Calculated results with some random noise added

We ran approximate HSE06 on C on O's site next to Mg on In's site in bixbyite In2O3 (space group Ia-3) (remark: C_O–Mg_In(+3) has rearranged away from the named sites; the host may rearrange around C_O(+4)) and found that its binding energy (positive if they attract) (C_O(+4) + Mg_In(-1) → C_O–Mg_In(+3)) is 2.24 eV.

When O on N's site next to Ti on Al's site in wurtzite AlN (space group P63mc) is calculated with approximate HSE06, the binding energy (positive if they attract) (O_N(+1) + Ti_Al(+1) → O_N–Ti_Al(+2)) is -1.07 eV.

When the complex formed by F incorporated on the C sublattice and antisite Si on the C sublattice in 4H-SiC is calculated with approximate HSE06, the binding energy (positive if they attract) (F_C(0) + Si_C(0) → F_C–Si_C(0)) is 1.58 eV.

When the complex formed by N incorporated on the O sublattice and a missing O atom in rutile SnO2 is calculated with approximate HSE06, the binding energy (positive if they attract) (N_O(0) + v_O(+2) → N_O–v_O(+2)) is 0.75 eV.

When the complex formed by C incorporated on the Al sublattice and Cl incorporated on the O sublattice in α-Al2O3 (space group No. 167) is calculated with approximate HSE06 (remark: C_Al–Cl_O(-2) can rearrange into a lower defect; C_Al–Cl_O(-2) has rearranged away from the named sites; C_Al–Cl_O can rearrange into a lower defect; the host may rearrange around C_Al(-3)), the binding energy (positive if they attract) (C_Al(-3) + Cl_O(+1) → C_Al–Cl_O(-2)) is 3.32 eV.

When Al on Hf's site next to Zr on Hf's site in monoclinic HfO2 (space group P21/c) is calculated with approximate HSE06 (remark: the host may rearrange around Al_Hf–Zr_Hf(+1); the host may rearrange around Al_Hf(+1)), the binding energy (positive if they attract) (Fermi level at the host's own trapped hole's level) is -0.05 eV.

We ran approximate HSE06 on the complex formed by Zn incorporated on the Ga sublattice and an interstitial Li atom in monoclinic Ga2O3 and found that its binding energy (positive if they attract) (between neutral defects) is 3.96 eV.

We ran approximate HSE06 on the complex formed by Al incorporated on the Zr sublattice and Y incorporated on the Hf sublattice in ordered Hf0.5Zr0.5O2 (space group No. 7) (an ordered alloy) and found that its binding energy (positive if they attract) (Al_Zr(-1) + Y_Hf(-1) → Al_Zr–Y_Hf(-2)) is 0.03 eV.

When the complex formed by Sr incorporated on the La sublattice and Zr incorporated on the La sublattice in hexagonal La2O3 is calculated with approximate HSE06 (remark: the host may rearrange around Sr_La–Zr_La(-1); a level of Zr_La(0) may be missing), the binding energy (positive if they attract) (Sr_La(-1) + Zr_La(0) → Sr_La–Zr_La(-1)) is 0.75 eV.

When the complex formed by O incorporated on the N sublattice and a missing N atom in β-Si3N4 (space group No. 176) is calculated with approximate HSE06 (remark: the host may rearrange around O_N–v_N(-4); O_N–v_N(-4) may not be converged; the host may rearrange around O_N(-3); some electrons of O_N(-3) may be the host's own), the binding energy (positive if they attract) (O_N(-3) + v_N(-1) → O_N–v_N(-4)) is 0.86 eV.

We ran approximate HSE06 on the complex formed by F incorporated on the O sublattice and an interstitial H atom in rock-salt MgO and found that its binding energy (positive if they attract) (F_O(+1) + H_i(-1) → F_O–H_i(0)) is 1.71 eV.

When the complex formed by W incorporated on the In sublattice and an O self-interstitial in ZnGaInO4 (space group No. 10) (an ordered alloy) is calculated with approximate HSE06 (remark: the host may rearrange around W_In–O_i(0)), the binding energy (positive if they attract) (Fermi level at the conduction band's bottom) is 1.98 eV.

When the complex formed by antisite Si on the Hf sublattice and an interstitial H atom in zircon-type HfSiO4 is calculated with approximate HSE06 (remark: some electrons of Si_Hf–H_i(-3) may be the host's own), the binding energy (positive if they attract) (Si_Hf(-2) + H_i(-1) → Si_Hf–H_i(-3)) is -0.53 eV.

When the complex formed by N incorporated on the P sublattice and O incorporated on the P sublattice in zinc-blende GaP is calculated with approximate HSE06, the binding energy (positive if they attract) (between neutral defects) is 0.42 eV.

We ran approximate HSE06 on the complex formed by N incorporated on the O sublattice and a missing O atom in cubic Sc2O3 (space group No. 206) and found that its binding energy (positive if they attract) (N_O(0) + v_O(+2) → N_O–v_O(+2)) is 0.28 eV.

We ran approximate HSE06 on the complex formed by O incorporated on the Se sublattice and Re incorporated on the W sublattice in 2H-WSe2 (space group No. 194) (remark: the donor level of Re_W is probably too deep) and found that its binding energy (positive if they attract) (Fermi level at mid-gap) is -0.14 eV.